Calculated results with some random noise added

Formula; Space group; System; Method; Kinetic barrier to long-range diffusion (along [1 -1 0]) [eV]
SnO2; P42/mnm; diffusing Sb interstitials [+3], rutile; approximate r2SCAN; 1.83